Cl_O in Ti2CaO5 [#2] (in the growth environment that most promotes this defect) was studied in ML-r²SCAN with HSE06 band edges (remark: further charges may be stable), where its defect formation energy at mid-gap equals 0.19 eV.

Mg_Cd in CdMgGe2P4 [#82] (in the growth environment that most promotes this defect) was studied in ML-r²SCAN+rVV10 with HSE06 band edges (remark: further charges may be stable), where its defect formation energy at mid-gap equals 0.00 eV.